Machine-learning estimates, not calculations

Compound  Functional  Remark  Work of separation [J/m²]
Fm-3m CaF2(111) on R-3m Ba3As2O8(0001)  surrogate r2SCAN+rVV10  -  0.3
P63/mmc Ti2GaC(0001) on R3m MoS2(0001)  surrogate r2SCAN+rVV10  this method failed a lab check: work of separation  3.4
YB-ended YB$_{2}$(11$\bar{2}$1)/TiAl(101) interface  surrogate r2SCAN+rVV10  this method has passed no lab check, and failed one on pairs that react  3.2
Pt(100)/CsAuCl$_{3}$(001)  surrogate r2SCAN+rVV10  this method failed a lab check: work of separation  0.4